Approximate values: calculated results with some random noise added.

The table lists the approximate r2SCAN vacancy–solute binding energy (positive values indicate attraction) for Ge migration by the vacancy mechanism in Ru (P63/mmc, hcp, on Ru's site, paired with a vacancy of Ru) as 0.5 eV.
The approximate HSE06 + SOC data give the barrier height for electrons going from Mg0.0625Zn0.9375O to Mg0.25Zn0.75O for the Mg0.0625Zn0.9375O–Mg0.25Zn0.75O heterointerface on a (0001) Mg0.0625Zn0.9375O substrate as about 0.31 eV.
The approximate HSE06 result for the E_seg (relative to bulk In0.5Ga0.5As) of an interstitial copper atom at the interface of In0.5Ga0.5As grown on (001)-oriented InP (at a coverage of 1.43 × 10¹⁴ atoms cm⁻²) is 0.1 eV.
In approximate dielectric-dependent hybrid + SOC, the barrier height for holes going from NaTaO3 to BaTiO3 associated with the NaTaO3–BaTiO3 heterointerface on a (001) NaTaO3 substrate is about -0.5 eV.
Evaluating the migration energy (Em) parallel to [0 0 1] for La interstitial migration in zircon-type HfSiO4 (I41/amd, q=+3) with approximate r2SCAN gives about 1.94 eV.
With approximate r²SCAN (Ansatz, on a learned potential's structure, mesh ang: 32), the GB segregation energy E_seg per defect for a Σ5(210) grain boundary in Ir with S in hole 1 is about -1.68 eV.
For the Ag3Sb/AlGaN2 (10-10) interface (remark: this method failed its lab check), the p-type SBH expected from approximate r²SCAN with HSE06 band edges is about 1.94 eV.
Turning to Pd(111) on MgWO4(−111) (wolframite structure), the approximate r²SCAN+rVV10 with HSE06 band edges n-type SBH amounts to 1.6 eV.
As for Cu as an interstitial at the interface of Si0.5Ge0.5 on Si(001) (1.69×10¹⁴ per cm²) (remark: another sort of site lies lower; the alloy is an ordered stand-in), the energy change on moving the impurity from bulk silicon to the interface with approximate HSE06 comes out at about -0.01 eV.
What does approximate HSE06 give for the binding energy (positive if bound) for neutral pair from neutral constituents of an O substitutional on C adjacent to Si on the C site in 4H-SiC (P63mc)? 1.47 eV.
Approximate r2SCAN | Zn in place of Ga or In at the interface of In0.25Ga0.75N on GaN(0001) (2.85×10¹⁴ per cm²) | substitutional impurity energy on the indium site in the bulk region of In0.25Ga0.75N, referenced to the principal interface site | about 0.04 eV
